amorphous Ba0.9Al0.1O1.05 in contact with 4H-SiC; ML-r²SCAN with hybrid band edges (remark: a learned potential made the glass; this method failed a lab check); electron barrier: -0.25 eV